Machine-learning estimates, not calculations

| Formula | Method | Remark | Work of separation W<sub>sep</sub> [J/m2] |
|---|---|---|---|
| film of hexagonal WB<sub>2</sub>(10-12) on tetragonal MnF<sub>2</sub>(101) | ML-predicted r2SCAN+rVV10 | this method failed a lab check: work of separation | 1.4 |
| film of monoclinic BiVO<sub>4</sub>(110) on orthorhombic MgSiN<sub>2</sub>(120) | ML-predicted r2SCAN+rVV10 | - | 1.6 |
| P63/mmc Zr2InN(10-10) on Cmcm HfSi2(021) | ML-predicted r2SCAN+rVV10 | - | 1.9 |
| film of tetragonal Sn(110) on orthorhombic PtGe(011) | ML-predicted r2SCAN+rVV10 | - | 1.5 |